Estimated by a model fitted to DFT

Task: estimate the ML-HSE06 result for Cd on Hf's site next to interstitial Fe in monoclinic HfO2 (P21/c).
Answer: E_b for Cd_Hf′′ + Fe_i•• → (Cd_Hf-Fe_i)× (> 0 is attractive) 1.67 eV